Machine-learning estimates, not calculations

[ML-r2SCAN+rVV10] tetragonal SmSF(001)/trigonal Sm2O2S(01-11): work of separation = 1 J/m²
[ML-r2SCAN+rVV10] cubic CoSi(111)/hexagonal NbSe2(0001): work of separation = 2.3 J/m²
[ML-r2SCAN+rVV10] rutile RuO2(100)/cubic BP(100) (remark: this method failed a lab check: work of separation): work of separation = 3.6 J/m²
[ML-r2SCAN+rVV10] fluorite ThO2(110)/cubic GaAs(100): work of separation = 1.2 J/m²
[ML-r2SCAN+rVV10] I4/mmm In(101) on I4/mmm Na2HgO2(001) (remark: this method failed a lab check: work of separation): work of separation = 0.5 J/m²
[ML-r2SCAN+rVV10] Sr(001) on polar orthorhombic hafnia-structured HfO2(100) (remark: this method failed a lab check: a work of adhesion's change between two substrates): work of separation = 1.4 J/m²
[ML-r2SCAN+rVV10] monoclinic TaSb2(001)/cubic HoTl(111): work of separation = 2.5 J/m²
[ML-r2SCAN+rVV10] hexagonal Zr(0001)/tetragonal Ti4O5(101): work of separation = 3.3 J/m²
[ML-r2SCAN+rVV10] Pm-3m YAg(110) on Cmcm CaAg(010): work of separation = 1.4 J/m²
[ML-r2SCAN+rVV10] B2 TiTc(100)/perovskite YScO3(100) (remark: this method failed a lab check: work of separation): work of separation = 2.2 J/m²
[ML-r2SCAN+rVV10] Pm-3m ThRh3(100) on P4/nmm Ba2OTe(001) (remark: this method failed a lab check: work of separation): work of separation = 1.4 J/m²
[ML-r2SCAN+rVV10] hexagonal NbN(10-10)/hexagonal Ho(10-10): work of separation = 3.5 J/m²